Estimates for ideal, clean interfaces

formula  method  ideal work of separation [J/m2]
HfRu(111) with a MnPt(001) overlayer  surrogate r2SCAN+rVV10  4.2
IrSi(011) with a Ho(10-10) overlayer  surrogate r2SCAN+rVV10  4.1